Machine-learning estimates for real and hypothetical materials (not simulated directly)

When rhombohedral Sr$_{2}$BScO$_{6}$ in R-3 is calculated with ML-r²SCAN, the electron effective mass is 1.38 m₀.

We ran ML-r²SCAN on tetragonal ThSiN in P4/nmm and found that its formation energy is -1.21 eV per atom.